Surrogate-model predictions

Task: estimate the surrogate HSE06 result for a complex of La in place of one Zr atom and interstitial Na in monoclinic ZrO2.
Answer: pair binding energy (La_Zr(+1) + Na_i(+1) → La_Zr–Na_i(+2)) 0.13 eV

Q: What does ML-predicted HSE06 give for a complex of a Ga_N substitution and Hf replacing a Si atom in β-Si3N4?
A: The fixed-charge binding energy for Ga_N(0) + Hf_Si(0) → Ga_N–Hf_Si(0) is 0.42 eV.

Q: What does ML-estimated HSE06 give for a nearest-neighbor pair of a V_O vacancy and substitutional yttrium on the zinc sublattice in wurtzite ZnO (P63mc)?
A: The binding energy of the complex formed via Y_Zn(+1) + v_O(0) → Y_Zn–v_O(+1) is -0.09 eV.

Q: What does ML-estimated HSE06 give for an extra, interstitial C atom paired with a F interstitial in diamond?
A: The pair binding energy (C_i(0) + F_i(-1) → C_i–F_i(-1)) is 1.61 eV.

Task: estimate the ML-HSE06 result for a complex of Ag on the Zr site and substitutional As on the O sublattice in HfZrO4 (Pc) (an ordered alloy).
Answer: binding energy associated with Ag_Zr(-1) + As_O(+5) → Ag_Zr–As_O(+4) 3.82 eV

Q: What does ML-predicted HSE06 give for a single Cu interstitial in the first coordination shell of the Si vacancy in 4H-SiC?
A: The binding energy of the complex formed via v_Si(-2) + Cu_i(+1) → v_Si–Cu_i(-1) is 3.82 eV.

Task: estimate the surrogate hybrid DFT (HSE06) result for Mg on Al's site next to interstitial vanadium (V, which isn't a vacancy) in α-Al2O3 (R-3c).
Answer: binding energy (Fermi energy at mid-gap, > 0 is attractive) 1.14 eV

Q: What does estimated HSE06 give for the H_i-Mn_i pair in monoclinic HfO2?
A: The binding energy (positive if they attract) (H_i(+1) + Mn_i(+4) → H_i–Mn_i(+5)) is -0.69 eV.

Task: estimate the ML-estimated HSE06 result for an interstitial C atom in the first coordination shell of the V_Ti defect in anatase (TiO2).
Answer: Fermi-level-dependent binding energy at the host's own trapped hole's level 1.89 eV

Task: estimate the ML-estimated HSE06 result for the nearest-neighbour pair of a single Si atom replacing N and one Li atom in an interstitial position in wurtzite GaN.
Answer: fixed-charge binding energy for Si_N(0) + Li_i(+1) → Si_N–Li_i(+1) 0.33 eV

Task: estimate the ML-predicted HSE06 result for a complex of Zr on the Al site and a C interstitial in wurtzite AlN.
Answer: pair binding energy (Zr_Al(+1) + C_i(+2) → Zr_Al–C_i(+3)) -0.78 eV

Q: What does estimated HSE06 give for the first-neighbour pair formed by K occupying one W site and the In_W substitutional defect in bulk 2H-WSe2?
A: The binding energy (attraction positive) for In_W(-1) + K_W(+1) → In_W–K_W(0) is 1.18 eV.

Task: estimate the ML-HSE06 result for Be on Si's site next to interstitial Ni in diamond cubic Si (Fd-3m).
Answer: association energy for Be_Si(-2) + Ni_i(0) + 2 h⁺ → Be_Si–Ni_i(0) 1.15 eV

Task: estimate the estimated HSE06 result for a nearest-neighbor pair of substitutional In on the Hf sublattice and Ag on the Hf site in zircon-type HfSiO4.
Answer: reaction energy gain for Ag_Hf(0) + In_Hf(0) → Ag_Hf–In_Hf(0) 0.46 eV

Task: estimate the estimated HSE06 result for one C atom in place of a host O atom and the V_O defect on neighbouring sites in α-quartz GeO2 (P3121).
Answer: fixed-charge binding energy for C_O(-1) + v_O(0) → C_O–v_O(-1) 1.09 eV

Task: estimate the estimated HSE06 result for the As_Ga-Sb_Ga pair in β-Ga2O3 (C2/m).
Answer: binding energy (positive if they attract) (Fermi level at the host's own trapped hole's level) -1.31 eV